Neural-network predictions for real and hypothetical materials (not simulated directly):

crystal  space group  system  theory  remark  result
NaErS₂  R3̄m  Mg dopant on an Er site (MgEr)  ML-hybrid DFT (HSE06)  further charges may be stable; 4f levels left out  trap level Et − Ev (0/−1) 0.31 eV
Te₃MoO₁₂  P1̄  (001)-oriented surface  ML-r²SCAN+U+rVV10  -  E_vac − E_VBM 7.93 eV
ZnMg2Te3  Cc  (010) surface  ML-r²SCAN+rVV10  -  specific surface energy 0.45 J m-2
amorphous tungsten-tellurium (24 at.% W and 76 at.% Te)  -  -  ML-r²SCAN with HSE06's shift  a learned potential made the glass; this method failed a lab check  predicted Tauc bandgap Eg 1.07 eV
amorphous Si37Sr32Al31 oxide  -  -  ML-DFT (r2SCAN)  a learned potential made the glass  predicted band gap (tail states included) 4.25 eV
GeSbS  P1̄  -  ML-DFT (r2SCAN)  -  formation enthalpy -0.15 eV per atom
CaGdAgTe3  Cmcm  -  ML-r²SCAN+rVV10  -  formation enthalpy -1.32 eV per atom
Sc₂TeSe₂  R3m  Te on the Sc site (TeSc)  ML-hybrid DFT (HSE06)  further charges may be stable  trap level Et − Ev (+1/0) 0.45 eV
junction between Sr₀.₅Pb₀.₅Zr₀.₂₅Ti₀.₇₅O₃ and LaₓBi₁₋ₓScO₃ (x = 0.5) on PrScO₃(001)  -  -  an ML model of a dielectric-dependent hybrid with spin–orbit coupling  this method failed a lab check  conduction band offset Ec(La₀.₅Bi₀.₅ScO₃) − Ec(Sr₀.₅Pb₀.₅Zr₀.₂₅Ti₀.₇₅O₃) 0.98 eV
TiN(100)/ML GaSe  -  -  ML-r²SCAN+rVV10 with HSE06 band edges  this method failed a lab check  barrier height ΦBn 0.26 eV
a-GeO₂ in contact with InGaSb₂  -  -  ML-r²SCAN with hybrid band edges  a learned potential made the glass; this method failed a lab check  conduction band offset (CBO, GeO₂ relative to InGaSb₂) 1.72 eV
BaHgAsF  P4/nmm  Hg on the Ba site (HgBa), under the most favorable growth conditions for the defect  ML-r²SCAN with HSE06 band edges  further charges may be stable  defect formation energy at mid-gap 1.68 eV
Cs2Ce2MgSe6  Pc  -  ML-r²SCAN+rVV10  -  hole effective mass mp* 2.87 m_e
Ra3Sb2P4Pd9Au6  P-1  -  ML-DFT (r2SCAN)  -  shear modulus μ 23.4 GPa
CuIn3  P21/m  -  ML-DFT (r2SCAN)  -  predicted bandgap 0.00 eV
Ru₃Pb on a-SiO₂  -  -  ML-DFT (r2SCAN)  a learned potential made the glass  unrelaxed W_sep 0.08 J m-2
TeMoO₆  Amm2  (001)-oriented surface, from the bulk band edges  ML-hybrid DFT (HSE06)  -  E_vac − E_VBM 9.62 eV
a-SiO₂/a-HfO₂ (oxide layer: 50% Ac + 50% Nb)  -  -  ML-DFT (r2SCAN)  a learned potential made the glass; this method failed a lab check; the HfO2 is largely crystalline  Vt shift -0.388 V
NbF₄I  P1̄  -  ML-r²SCAN+rVV10  -  shear modulus μ 9.7 GPa
Ti4Ni2P3  Amm2  (001) surface  ML-DFT (r2SCAN)  -  specific surface energy 2.10 J m-2
a-SiO₂/a-HfO₂ (oxide layer: 75% Ca + 25% C)  -  -  ML-DFT (r2SCAN)  a learned potential made the glass; this method failed a lab check; the HfO2 is largely crystalline  Vt shift -0.805 V
lead uranate  Pbcm  Cl dopant on an O site (ClO)  ML-hybrid DFT (HSE06)  further charges may be stable  trap level Et − Ev (+1/0) 1.47 eV
WIr3 on GaP(001)  -  -  ML-r²SCAN with HSE06 band edges  this method failed a lab check  barrier height ΦBn 1.11 eV
Al₃PdGa₅O₁₄  P321  -  ML-DFT (r2SCAN)  -  formation enthalpy -2.28 eV per atom